Neural-network predictions for materials that may not exist (not simulated directly).

rhombohedral CoLu3Na4O8 [R-3m] was studied in ML-r2SCAN+U, where its hole mass equals 4.0 m_e.

Within ML-DD-RSH-CAM, V on Ti's site in Ti2Zn3SeN4O16 [Pc] (remark: further charges may be stable) is found to have a transition level above valence band (+1/0) of 1.89 eV.